Rough figures, taken from calculations and perturbed at random.

System: Si on Al's site in wurtzite AlN (P63mc); functional: approximate r²SCAN; metastable transition level above valence band (0/-1): 5.3 eV.
The predicted metastable transition level above valence band (+1/0) for the Si_Ga-v_As associate in gallium(III) arsenide (remark: Si_Ga–v_As can rearrange into a lower defect), using approximate HSE06, is about 0.79 eV.
For the metastable transition level above valence band (+1/0) for the v_O-v_O associate in rutile titania (#136) (remark: sensitive to the host's soft mode), the approximate HSE06 value is about 2.94 eV.
The metastable transition level above valence band (+1/0) for the v_In-v_O associate in bixbyite indium sesquioxide (#206), according to approximate HSE06, is 1.2 eV.
The approximate HSE06 prediction for the metastable transition level above valence band (-2/-3) of Al on Zr's site next to C on O's site in monoclinic ZrO2 (P21/c) is about 3.14 eV.
In the approximate HSE06 description of F on O's site next to interstitial H in HfO2 (Pca21), the metastable transition level above valence band (+2/+1) is about 4.94 eV.
